Output of a DFT surrogate (not calculations)

At the ML-HSE06 level, BaRb2CuV2O8 [P-1] shows a high-frequency relative permittivity of 3.21. According to ML-r2SCAN+rVV10, CuY2InO [P63mc] has an E_form of -1.53 eV/atom. According to ML-r2SCAN+U, U2O(NO4)2 [Cmce] (remark: without LO-TO splitting) has a highest-frequency Γ mode without LO–TO splitting of 1563 cm⁻¹. At the ML-r²SCAN level, a (110)-oriented surface of chalcopyrite CaGeN2 (from the bulk band edges) shows an ionization potential (IP) of 4.50 eV. At the ML-r²SCAN level, NbHf5Ru6 [Cmmm] shows an E_form of -0.76 eV/atom. According to ML-r²SCAN, Be15Zn21SbAs2P21 [P-4m2] has an εs of 17.8. According to ML-r²SCAN, CuGe64 [R-3m] has a bulk modulus B of 69 GPa. At the ML-r²SCAN level, amorphous Sb32Bi10Se38Te20 (remark: a learned potential made the glass) shows a total dielectric constant (electronic + ionic) of 36.8. According to ML-r2SCAN+U+rVV10, Cr2FeS3N3O21 [P21] has a bulk modulus B of 36.3 GPa. According to ML-r2SCAN+D4, a (201)-oriented surface of C9H16O5Si2 [C2/c] has an ionization potential (IP) of 5.83 eV. According to ML-r²SCAN, the (11-1) surface of Cu2As2O7 [C2/m] (from the bulk band edges) has an ionization potential (IP) of 7.52 eV. At the ML-r²SCAN level, Ag9ZnGa2 [P4/mmm] shows a G of 23.4 GPa. According to ML-r2SCAN+rVV10, Ba2SbF7 [P21/c] has a G of 21.6 GPa. At the ML-r2SCAN+rVV10 level, a film of cubic CoSi(111) on rhombohedral B(10-11) (remark: this method failed a lab check) shows an interface separation energy of 3.97 J/m^2. According to ML-r²SCAN, KSmMo2O8 [P-1] (temperature: 300 K) has an isotope-pure lattice thermal conductivity (LTC) of 1.32 W/m-K. According to ML-r²SCAN, Sr4Pd3Ag [Pmm2] has a bulk modulus B of 39.0 GPa.